Values estimated by a neural network for materials that may not exist (not calculations)

ML-r2SCAN meta-GGA gives LaIrAs2 (Cmcm) (remark: without LO-TO splitting) a top optical phonon of 237 cm-1.
ML-DFT (PBEsol) predicts that the (101) facet of YNi4ON4 (C2/m) has a work function of 4.45 eV.
ML-r2SCAN with HSE06 band edges predicts that the TiRh3/GaAs(001) contact (remark: this method failed a lab check) has an electron barrier of 0.61 eV.
ML-r2SCAN+D4 gives Li3CaLuSiN4 (P-1) a bulk modulus of 115 GPa.
ML-r2SCAN+rVV10 predicts that a-SiAlBOx (Si:Al:B = 49:34:17) (remark: a learned potential made the glass) has a formation energy of -2.94 eV/atom.
ML-r2SCAN meta-GGA predicts that a-Ge–As–S (26 at.% Ge, 21 at.% As and 53 at.% S) (remark: a learned potential made the glass) has a static dielectric constant of 9.1.
ML-r2SCAN+D4 gives MgSiN2 (magnesium silicon nitride) (Pna2_1) a shear modulus of 110 GPa.
ML-r2SCAN+U predicts that the Va_O^0 defect in Ge2ScTeO6 (P-1) (O-rich conditions) has a defect formation energy of 2.99 eV.
ML-r2SCAN meta-GGA gives Pt3Ag on amorphous ZrO2 (remark: a learned potential made the glass; this method failed a lab check) an effective work function of 4.76 eV.
ML-r2SCAN+rVV10 with HSE06 band edges gives the interface between Ir(111) and ZnF2(100) an electron barrier of 2.29 eV.
ML-r2SCAN+rVV10 predicts that the (111) surface of C7H3AsF8N4S3 (P-1) has a surface energy of 0.15 J/m2.
ML-r2SCAN, with HSE06's ε∞ predicts that FeMg3Si2O8 (P2_1/c) has a static permittivity of 7.6.